ML estimates for materials that may not exist (not first-principles results)

ML-PBEsol+SOC predicts that Cr₃Tl₂S₂ [Cmcm] has an electron-phonon resistivity at 300 K of 128 μΩ cm.
ML-r²SCAN with HSE06 band edges predicts that HfSi₂/GaAs(110) (remark: this method failed a lab check) has a φBn of 0.61 eV.
ML-DFT-r2SCAN predicts that a CsInSb₄(100) slab [Pnma] (from the bulk band edges) has a VBM depth below vacuum of 3.46 eV.
ML-DFT-r2SCAN gives Cd₂SiAs₄ [Pnma] (at 300 K) an isotope-pure lattice thermal conductivity (LTC) of 3.03 W/mK.
ML-DFT-r2SCAN gives Mo₁₂NiSi₃ [P3] a predicted band gap of 0.00 eV.
ML-r²SCAN with HSE06 band edges predicts that the N self-interstitial (Nᵢ) in BaTiN₂ [P4/nmm] (in the growth that favours it most) (remark: further charges may be stable) has a defect formation energy with EF halfway between the VBM and CBM of 2.49 eV.
ML-r²SCAN+D3 gives non-crystalline As–Te (12 at.% As and 88 at.% Te) (remark: a learned potential made the glass) a formation energy per atom of 0.12 eV/atom.
ML-r²SCAN+rVV10 predicts that single-layer MoTe₂ in contact with Re(10-10) has a Wad (unrelaxed) of 1.61 J/m2.
ML-r²SCAN with HSE06 band edges predicts that a Gd dopant on a Mo site (GdMo) in Ge₂MoO₆ [P4₂/mnm] (in the growth that favours it most) (remark: further charges may be stable) has a defect formation energy with EF halfway between the VBM and CBM of 2.60 eV.
ML-DFT-r2SCAN predicts that MgSn₂O₅ [Cc] has a high-frequency relative permittivity of 3.79.
ML-r²SCAN+rVV10 gives BeZn₃TeS₃ [Cm] a predicted band gap of 2.58 eV.
ML-HSE06+SOC predicts that the In₀.₅Ga₀.₅As₀.₉₃₇₅Sb₀.₀₆₂₅/InP heterojunction, coherently strained to (001)-oriented InP (remark: this method failed a lab check) has a CBM of InP relative to In₀.₅Ga₀.₅As₀.₉₃₇₅Sb₀.₀₆₂₅ of 0.31 eV.
ML-DFT-r2SCAN gives La8Mg [Immm] a bulk modulus of 24.4 GPa.
ML-r²SCAN+U+rVV10 gives a Sr₂CuF₆(311) slab [Cmce] a specific surface energy of 0.70 J/m2.
ML-r²SCAN and HSE06 gives Y₆Sc₅Ga₅O₂₄ [P1] an ε(0) of 19.0.
an ML model of the study of a defect (r²SCAN, against HSE06's band edges) predicts that a Pt dopant on a Bi site (PtBi) in Bi₃ScO₆ [R-3] (remark: further charges may be stable) has a ΔEf of the defect at midgap under optimal growth conditions for its formation of 1.30 eV.